# Machine-learning estimates for possibly hypothetical materials

compound & symmetry & theory & result \\
\hline
Ta3TiAlSi2N & R-3m & ML-r2SCAN meta-GGA & interband ε2 (5 eV) 10.6 \\
rhombohedral Pr$_{3}$P$_{2}$ & R-3m & ML-r²SCAN+rVV10 & interband ε2 (1.25 eV) 10.8 \\